Estimates for ideal, clean interfaces

tetragonal PdHg(101)/monoclinic NbTe₂(201̄) interface by surrogate r²SCAN+rVV10 => work per unit area to separate the interface into two free surfaces 0.97 J/m²
CuZn(110)–Ti-terminated orthorhombic perovskite-type CaTiO₃(010) interface by surrogate r²SCAN+rVV10 (remark: this method failed a lab check: a work of adhesion's change between two substrates) => reversible work per unit area to separate the interface into two free surfaces 0.91 J/m²